Surrogate-model predictions

ML-HSE run on beta-silicon nitride, (Ca(Si) + H(i)) complex finished: binding energy of the complex (Ca(Si)²⁻ + H(i)⁺ → (Ca(Si)–H(i))⁻, isolated defects minus complex) = 2.45 eV
surrogate HSE run on orthorhombic disilicon dinitride oxide [#36], (B(Si) + O(N)) complex finished: binding energy of the complex (B(Si)⁻ + O(N)⁺ → (B(Si)–O(N))⁰, isolated defects minus complex) = 2.36 eV
ML-predicted HSE run on ZrSiO4 [I41/amd], P on O's site next to interstitial K finished: binding energy of the complex (Fermi energy at mid-gap, isolated defects minus complex) = 0.77 eV
surrogate HSE run on 2H-molybdenum(IV) sulfide, (W(Mo) + Fe(i)) complex finished: binding energy of the complex (neutral defects, isolated defects minus complex) = -0.05 eV
ML-estimated HSE run on ferroelectric orthorhombic hafnium dioxide, (As(O) + Cu(i)) complex finished: binding energy of the complex (As(O)⁻ + Cu(i)³⁻ → (As(O)–Cu(i))⁴⁻, isolated defects minus complex) = 0.54 eV
surrogate HSE run on rutile germanium oxide [#136], (In(Ge) + V(O)) complex finished: binding energy of the complex (In(Ge)⁻ + V(O)²⁺ → (In(Ge)–V(O))⁺, isolated defects minus complex) = 1.15 eV
ML-estimated HSE run on beta-gallia, (Ta(Ga) + Zn(Ga)) complex finished: binding energy of the complex (Ta(Ga)²⁺ + Zn(Ga)⁻ → (Ta(Ga)–Zn(Ga))⁺, isolated defects minus complex) = 1.03 eV
surrogate HSE run on diamond cubic silicon [#227], (B(Si) + Be(Si)) complex finished: binding energy of the complex (B(Si)⁻ + Be(Si)²⁻ → (B(Si)–Be(Si))³⁻, isolated defects minus complex) = -1.23 eV
ML-HSE run on zincblende gallium(III) phosphide [#216], (C(Ga) + Li(Ga)) complex finished: binding energy of the complex (C(Ga)⁺ + Li(Ga)²⁻ → (C(Ga)–Li(Ga))⁻, isolated defects minus complex) = 1.1 eV
surrogate HSE run on hexagonal lanthanum(III) oxide [#164], (Zn(La) + Be(i)) complex finished: binding energy of the complex (Zn(La)⁰ + Be(i)²⁺ → (Zn(La)–Be(i))²⁺, isolated defects minus complex) = 0.81 eV
estimated HSE run on wurtzite ZnO [P63mc], Li on Zn's site next to interstitial Ni finished: binding energy of the complex (neutral defects, isolated defects minus complex) = 3.26 eV
surrogate HSE run on zincblende gallium(III) arsenide, (C(Ga) + Cr(i)) complex finished: binding energy of the complex (neutral defects, isolated defects minus complex) = 1.15 eV
ML-HSE run on anatase titania [#141], (C(i) + K(i)) complex finished: binding energy of the complex (Fermi energy at the conduction band edge, isolated defects minus complex) = 0.32 eV
surrogate HSE run on 2H-tungsten diselenide, (Mo(W) + K(i)) complex finished: binding energy of the complex (Fermi energy at the valence band edge, isolated defects minus complex) = -0.08 eV
ML-HSE run on α-quartz SiO2 [P3221], Ga on Si's site next to Sn on Si's site finished: binding energy of the complex (Fermi energy at the conduction band edge, isolated defects minus complex) = -1.11 eV
ML-estimated HSE run on monoclinic ordered Hf0.5Zr0.5O2 [#7], (Lu(Zr) + Na(i)) complex, atomically ordered alloy finished: binding energy of the complex (neutral defects, isolated defects minus complex) = 4.98 eV